Surrogate-model predictions

## cubic diamond (carbon), $\mathrm{Si_{C}}$-$\mathrm{Fe_{i}}$ associate
estimated DFT-HSE06 results
pairing energy (positive = bound) for neutral pair from neutral constituents: 0.38 eV

## diamond cubic Si (space group Fd-3m), Sn on Si's site next to interstitial Fe
ML-estimated DFT-HSE06 results
remark: shallow levels aren't counted
trap level E$_{t}$ − E$_{v}$ (+/0): 0.79 eV

## CuAu-I ordered InGaAs2 (space group P-4m2), Ca on Ga's site next to a vacancy of In, an ordered alloy
ML-estimated DFT-HSE06 results
remark: shallow levels aren't counted
trap level E$_{t}$ − E$_{v}$ (−/2−): 0.51 eV

## aluminum nitride, $\mathrm{Sn_{Al}}$-$\mathrm{Mn_{i}}$ associate
ML-DFT-HSE06 results
pairing energy (positive = bound) for ($\mathrm{Sn_{Al}}$-$\mathrm{Mn_{i}}$)$^{••••}$ from $\mathrm{Sn_{Al}}^{•}$ + $\mathrm{Mn_{i}}^{•••}$: -1.71 eV

## A-type lanthana, $\mathrm{Al_{La}}$-$\mathrm{C_{La}}$ associate
surrogate DFT-HSE06 results
remark: shallow levels aren't counted
trap level E$_{t}$ − E$_{v}$ (3−/5−): 4.38 eV

## β-silicon nitride, $\mathrm{As_{Si}}$-$\mathrm{Fe_{i}}$ associate
ML-estimated DFT-HSE06 results
remark: shallow levels aren't counted
trap level E$_{t}$ − E$_{v}$ (−/2−): 4.81 eV

## zinc telluride, $\mathrm{P_{Te}}$-$\mathrm{Sb_{Zn}}$ associate
surrogate DFT-HSE06 results
pairing energy (positive = bound) for neutral pair from neutral constituents: 2.02 eV

## 4H-SiC (space group P63mc), Be on Si's site next to vanadium (V, which isn't a vacancy) on C's site
ML-DFT-HSE06 results
remark: shallow levels aren't counted
trap depth E$_{c}$ − E$_{t}$ (2+/+): 2.88 eV

## bixbyite In2O3 (space group Ia-3), As on In's site next to N on O's site
estimated DFT-HSE06 results
pairing energy (positive = bound) for ($\mathrm{As_{In}}$-$\mathrm{N_{O}}$)$^{••••}$ from $\mathrm{As_{In}}^{••}$ + $\mathrm{N_{O}}^{••}$: -0.08 eV

## hafnon (hafnium orthosilicate), $\mathrm{Sn_{Hf}}$-$\mathrm{Zn_{Si}}$ associate
ML-DFT-HSE06 results
remark: shallow levels aren't counted
trap level E$_{t}$ − E$_{v}$ (2+/+): 0.01 eV

## cadmium telluride, diffusion of interstitial manganese, charge state +3
ML-DFT-r2SCAN results
migration barrier: 0.76 eV

## magnesia, $\mathrm{Cu_{Mg}}$-$\mathrm{Nb_{Mg}}$ associate
ML-estimated DFT-HSE06 results
pairing energy (positive = bound) for p-type limit, E$_{F}$ = E$_{v}$: -0.94 eV